Estimates, from a fitted model

# ML-estimated relative permittivity; ML-estimated characteristic Debye temperature [K]
Hf3SnS8: 21 230
HoTaSiO6: 17 470
Ca3WS6: 12 270
Sm3Tl5O12: 18 310
hexagonal CaTa3.3Nb0.7O11 (#182): 39 390
SrNd2Ti3O10: 59 510
BaHf(GeO3)3: 9 390
AlSnNO4: 9 440